Values estimated by a neural network for real and hypothetical materials (not simulated directly):

| formula | symmetry | system | theory | remark | result |
|---|---|---|---|---|---|
| InI2Br | P1, no. 1 | - | ML-r2SCAN+rVV10 | - | hole mass 1.46 m_e |
| crystalline Ti3AlN4 on amorphous ZrO2 | - | - | ML-r2SCAN meta-GGA | a learned potential made the glass; this method failed a lab check | effective work function 3.61 eV |
| YAg on CdZnTe2(110) | - | - | ML-r2SCAN meta-GGA | - | interface energy -0.96 J/m² |
| Li7N2At | P42/mmc, no. 131 | native nitrogen interstitial (N_i), under the most favorable growth conditions for the defect | ML-r2SCAN with HSE06 band edges | further charges may be stable | formation energy with Fermi level in mid gap 2.00 eV |